Output of a DFT surrogate for possibly hypothetical materials (not calculations):

ML-r2SCAN+rVV10 run on Si2Ni3Se6 (space group Cmm2, No. 35) finished: maximum local magnetic moment = 1.02 μB
ML-DFT-r2SCAN run on Al9Co10Mn (space group P1, No. 1) finished: maximum local magnetic moment = 3.35 μB
ML-r2SCAN+U run on Sc4FeBa3Cd4Lu4O20 (space group P1, No. 1) finished: maximum local magnetic moment = 3.45 μB
ML-DFT-r2SCAN run on Mg7Ti14Al17V2Ir6 (space group P4mm) finished: maximum local magnetic moment = 1.78 μB
ML-DFT-r2SCAN run on HfZr3Sn5Ir4Ru3 (space group P-43m) finished: maximum local magnetic moment = 0.312 μB
ML-DFT-r2SCAN run on BaCuTaTe4 (space group Pm) finished: maximum local magnetic moment = 0.251 μB
ML-r2SCAN+U run on K2FeSi3O9 (space group P-1) finished: maximum local magnetic moment = 3.57 μB
ML-r2SCAN+rVV10 run on WIrBi (space group P-62m) finished: maximum local magnetic moment = 0.318 μB
ML-DFT-r2SCAN run on PtSnCu7U7S22 (space group P-1, No. 2) finished: maximum local magnetic moment = 1.94 μB
ML-DFT-r2SCAN run on NiRbH (space group P21/c, No. 14) finished: maximum local magnetic moment = 0.42 μB
ML-DFT-r2SCAN run on Cr2InSe4 (space group P-3m1, No. 164) finished: maximum local magnetic moment = 3.28 μB
ML-DFT-r2SCAN run on InZn2MoO6 (space group P21/c) finished: maximum local magnetic moment = 0.50 μB